ML estimates for possibly hypothetical materials

[ML-r²SCAN+rVV10] SrPHOF4 in Pm, no. 6, (010) face: surface energy γ = 0.35 J/m2
[ML-r²SCAN+rVV10] hexagonal Cd(0001) on a tetragonal ZrH2(112) substrate, coincidence cell 3 (remark: this method failed a lab check): work of separation (WoS) = 1.48 J/m2